Output of a DFT surrogate (not simulated directly).

- In₀.₃₇₅Al₀.₁₈₇₅Ga₀.₄₃₇₅As/In₀.₅Ga₀.₅As₀.₉₃₇₅P₀.₀₆₂₅ on a (110) Ge substrate: ML-HSE06 with spin–orbit coupling (remark: this method failed a lab check) conduction band lineup (In₀.₅Ga₀.₅As₀.₉₃₇₅P₀.₀₆₂₅ measured from In₀.₃₇₅Al₀.₁₈₇₅Ga₀.₄₃₇₅As) -0.2 eV
- Zn0.8125Cd0.1875Se/In0.375Ga0.625As0.9375P0.0625 on InP(001): ML-HSE06 with spin–orbit coupling (remark: this method failed a lab check) conduction band lineup (In₀.₃₇₅Ga₀.₆₂₅As₀.₉₃₇₅P₀.₀₆₂₅ measured from Zn₀.₈₁₂₅Cd₀.₁₈₇₅Se) -0.4 eV